| Crystal | Symmetry | Case | Method | Remark | Result |
|---|---|---|---|---|---|
| silicon boron germanium oxide glass (Si0.4B0.33Ge0.27O1.835) | - | - | ML-r2SCAN | a learned potential made the glass | dielectric constant κ (static) 4.17 |
| rhombohedral SrRb2Sb4O12 | R-3, rhombohedral | (10-11)-oriented surface | ML-r2SCAN+rVV10 | - | IP 5.77 eV |